crystal  space group  method  in-plane (ab) electron effective mass [m₀]
fresnoite (Ba₂TiSi₂O₈)  -  ML-r2SCAN meta-GGA  7
Na₂TaNbSe₄  P-6m2, #187  ML-r2SCAN meta-GGA  0.7
NaSn2(AsO4)3  R-3c  ML-r2SCAN meta-GGA  0.4
Ca2Y2HfCO2N2  R3m  ML-r2SCAN meta-GGA  0.3